A neutral Cr vacancy in B2Cr3O12 (space group Pbcn) (Cr-rich) was studied in ML-r²SCAN, where its formation energy of the unrelaxed defect equals 15.7 eV.
Within ML-r2SCAN+rVV10, the BaO(100)/InAs(110) interface is found to have an interface dipole potential step ΔV of -2.36 eV.